Surrogate-model predictions:

At the ML-r²SCAN level, amorphous B64Mg24La12 oxide (remark: a learned potential made the glass) shows a static dielectric constant of 8.0.